formula  symmetry  theory  CBM effective mass [m₀]
rhombohedral Te6As20S9O3  R3, No. 146  ML-r2SCAN+rVV10  1.09
tetragonal Cs2TlCd2F7  I4/mmm, No. 139  ML-r²SCAN  0.65
rhombohedral potassium hexahydroxostannate(IV) (K2Sn(OH)6)  R-3, No. 148  ML-r²SCAN  0.47
tetragonal Bi6TeSe2O15  P-42m, No. 111  ML-r2SCAN+rVV10  0.84
Cu4PdSi2S7  P1  ML-r²SCAN  2.62
Fr5NaO2Se  P4/mmm  ML-r2SCAN+rVV10  0.31
orthorhombic BaPbF5  Immm, No. 71  ML-r²SCAN  1.59
Ni2GeF8  C2/m  ML-r²SCAN  7.0